Learned estimates of DFT results for real and hypothetical materials

At the ML-r2SCAN meta-GGA level, As₂EuMn₂ (P-3m1, no. 164) shows a bare plasma frequency ωpl of 0.53 eV.
At the ML-HSE06 on a learned potential's paths level, Vac_O migration in GeH₂O₄Sr (I-42d, no. 122) (ion charge: -2, path: the easiest) shows a migration energy ΔEm of 0.59 eV.
According to ML-r2SCAN meta-GGA, GeTaTi (P-62m, no. 189) has an E_form of -0.56 eV per atom.
At the ML-HSE06 hybrid DFT level, Cs₄HfS₈WZn₂ (C2, no. 5) shows an E_form of -1.22 eV per atom.
At the ML-HSE06+D3 level, K₃N (P6₃/mmc, no. 194) shows an E_form of 0.13 eV per atom.
According to ML-r2SCAN+rVV10, the (31-1) surface of Zn2TeSe (Cm) has an IP of 5.64 eV.
According to ML-r2SCAN+rVV10, non-crystalline S₂₈Se₅₀Si₂₂ (remark: a learned potential made the glass) has a mass density (ρ) of 3.01 g/cc.
At the ML-r2SCAN+rVV10 level, a bilayer of VBr₂ (remark: this method failed a lab check) shows a work of adhesion of 0.205 J/m2.
At the ML-HSE06 + spin-orbit coupling level, MgSe/GaAs0.0625P0.4375Sb0.5 on InP(001) (remark: this method failed a lab check) shows a ΔEc (GaAs₀.₀₆₂₅P₀.₄₃₇₅Sb₀.₅ relative to MgSe) of -0.30 eV.
According to an ML model of the study of a defect (r2SCAN+rVV10, against HSE06's band edges, with one trapped carrier's self-interaction removed), Na on Cd's site in Cd4ZnBe3S8 (Pc) (remark: further charges may be stable) has a defect formation enthalpy at mid-gap EF under the growth conditions most favourable to the defect of 0.07 eV.
According to ML-r2SCAN+rVV10 with HSE06 band edges, the RhTe₂/InSe monolayer contact (remark: this method failed a lab check) has an n-SBH of 0.86 eV.
At the ML-r2SCAN+rVV10 level, non-crystalline Al₂O₃-SiO₂-Nb₂O₅ (43.4 mol% Al₂O₃ and 11.6 mol% Nb₂O₅, balance SiO₂) (remark: a learned potential made the glass) shows a formation energy of -3.05 eV per atom.
At the ML-r2SCAN meta-GGA level, Ti30N31 (P3m1) shows a modulus of rigidity (G) of 196 GPa.
According to ML-r2SCAN+rVV10, monoclinic Gd₂O₅Si has a modulus of rigidity (G) of 60 GPa.
At the ML-r2SCAN+rVV10 level, Br₆CaMgRb₂ (P-42m, no. 111) shows a hole mass of 2.34 m₀.
According to ML-r2SCAN meta-GGA, IrO₅Y₂ (P2₁2₁2₁, no. 19) has an electron effective mass of 10.6 m₀.
At the ML-r2SCAN+rVV10 level, LuNi₃Pt₂ (01-12) (R3m, no. 160) shows a surface energy σ of 2.23 J/m2.
At the ML-r2SCAN meta-GGA level, YScO3 (Pnma) shows a hole mass of 1.87 m₀.
According to ML-r2SCAN meta-GGA, CaFeMnN₂ (I-4m2, no. 119) has a bare plasma frequency ωpl of 1.90 eV.
According to ML-r2SCAN meta-GGA, Ca3Ga2Hf2SiO12 (I-42d) has a B0 of 148 GPa.
According to ML-r2SCAN meta-GGA, InMn₉Pb₂Se₁₂ (001) (Cm, no. 8) has a surface energy σ of 0.25 J/m2.
At the ML-r2SCAN meta-GGA level, the (111) surface of LiCaP (F-43m) shows a surface energy σ of 0.64 J/m2.
At the ML-HSE06 hybrid DFT level, Mg₂O₁₃Se₃V₂ (P2₁/c, no. 14) shows an estimated E_gap of 4.08 eV.
According to ML-r2SCAN+rVV10, an orthorhombic InBr (110)/tetragonal Cu₂ZnSiTe₄ (001) stack (remark: this method failed a lab check) has an interfacial work of separation of 0.43 J/m2.